Machine-learning estimates, not calculations

## rutile TiO2, Re-on-Ti substitution immediately neighbouring the Si_Ti substitutional defect
estimated HSE06 results
binding energy (attraction positive) for Re_Ti(+2) + Si_Ti(0) → Re_Ti–Si_Ti(+2): 0.16 eV

## monoclinic HfO2 (space group P21/c), substitutional Ti on the Hf site as a nearest neighbour of the Be interstitial
ML-predicted HSE06 results
fixed-charge binding energy (q = +1): 1.13 eV

## 4H-SiC, tin replacing a carbon atom beside a phosphorus atom occupying a silicon site
ML-estimated HSE06 results
binding energy evaluated at the valence band's top: -0.2 eV

## theta-Al2O3 (space group C2/m), extra Cr atom between lattice sites directly beside the W-on-Al substitution
ML-HSE06 results
fixed-charge binding energy for W_Al(-1) + Cr_i(0) → W_Al–Cr_i(-1): 1.67 eV